Learned estimates of DFT results for real and hypothetical materials (not first-principles results).

According to ML-HSE06+SOC, In0.25Al0.1875Ga0.5625As/In0.125Al0.1875Ga0.6875As on GaSb(001) (remark: this method failed a lab check) has a conduction-band offset (In₀.₁₂₅Al₀.₁₈₇₅Ga₀.₆₈₇₅As minus In₀.₂₅Al₀.₁₈₇₅Ga₀.₅₆₂₅As) of 0.03 eV.
At the ML-r2SCAN+rVV10 level, cubic Ir(110) on a tetragonal CuInS₂(110) substrate (remark: this method failed a lab check) shows a work of separation of 2.80 J m⁻².
According to ML-r2SCAN+rVV10, cubic ZrN(100) on a tetragonal InGaSb₂(100) [zincblende (110)] substrate (remark: this method failed a lab check) has a work of separation of 1.19 J m⁻².
At the ML-r2SCAN, quasi-harmonic to first order level, intermetallic Ca₅CePd₆ (space group Cmmm) shows a r2SCAN-calculated average linear thermal expansivity at T = 300 K of 16.1 ppm/°C.
According to ML-r2SCAN+rVV10 with HSE06 band edges, the Pb(100)/monolayer Sb₂Te₃ junction (remark: this method failed a lab check) has an n-type Schottky barrier height of -0.22 eV.
At the ML-r2SCAN+rVV10 level, the ZrSiSe/monolayer GeS junction shows an unrelaxed work of adhesion of 0.30 J m⁻².
At the ML-DFT (r2SCAN) level, intermetallic Ga₂NiPdPt₂ (space group R3) shows an estimated bandgap of 0.00 eV.
At the ML-r2SCAN with hybrid band edges level, the GaN/amorphous Y₀.₉Nb₀.₁O₁.₆ interface (remark: a learned potential made the glass; this method failed a lab check) shows a conduction-band offset (Y₀.₉Nb₀.₁O₁.₆ minus GaN) of 1.35 eV.